Estimates from a network trained on simulations (not calculations):

Compound	Symmetry	Functional	Fermi-level density of states [per eV per atom]
Sn$_{3}$Mn$_{4}$Al	#123	ML-r2SCAN meta-GGA	0.487
In$_{7}$Te$_{4}$	#164	ML-r2SCAN meta-GGA	0.283
Mg$_{2}$HfRu$_{3}$	#123	ML-r2SCAN meta-GGA	0.82
Mg$_{6}$Te$_{5}$	#71	ML-r2SCAN meta-GGA	0.206
La$_{3}$ZnCo$_{2}$CuSn$_{4}$	#156	ML-r2SCAN meta-GGA	0.417
Cu$_{2}$AgIn	#225	ML-r2SCAN meta-GGA	0.256
C3Zn3Ga8	Immm	ML-r2SCAN meta-GGA	0.172
Ni5Sn3	C2/c	ML-r2SCAN meta-GGA	0.588
Pd$_{2}$ZrGa	#59	ML-r2SCAN meta-GGA	0.633
LaRb$_{2}$P$_{2}$	#139	ML-r2SCAN meta-GGA	0.565
VPt$_{12}$Fe$_{3}$	#123	ML-r2SCAN meta-GGA	0.76
BaSc4B	P6/mmm	ML-r2SCAN meta-GGA	0.76
Ca$_{3}$Mg$_{2}$Al$_{3}$	#71	ML-r2SCAN meta-GGA	0.383
NbCo2Sr	P4/mmm	ML-r2SCAN meta-GGA	0.466
LaSrMg$_{10}$	#47	ML-r2SCAN meta-GGA	0.517
Ca$_{2}$Zn$_{7}$	#166	ML-r2SCAN meta-GGA	0.366